Tm₂GaHgAsS₄ [R3m], Hg diffusion via vacancies, ion charge: 2, path: the easiest
functional: ML-HSE06 on a learned potential's paths
diffusion barrier: 0.85 eV

BaZrV2O8 [P-3m1], (0001) surface, from the bulk band edges
functional: ML-r²SCAN
ionization potential: 5.84 eV

YSbAl₂As₈Te₆ [P3]
functional: ML-r²SCAN
ion-clamped dielectric constant (r²SCAN): 10.0

Ca₄Sb₂Se [I4̄2d]
functional: ML-G0W0 with spin-orbit coupling
estimated band-gap energy: 2.04 eV

glassy Si₆₂N₂₆H₆O₆ (ρ = 1.570 g/cm³)
functional: ML-r2SCAN+rVV10
remark: a learned potential made the glass
formation energy per atom: -0.39 eV atom⁻¹

RbZnMoF₆ [Imma]
functional: ML-HSE06
estimated band-gap energy: 3.76 eV

Y₂Be₃Hg₃TeSe₈ [P1̄]
functional: ML-HSE06
estimated band-gap energy: 1.87 eV

DyNiGe₂Pd [P31m]
functional: ML-r²SCAN
bulk modulus: 127 GPa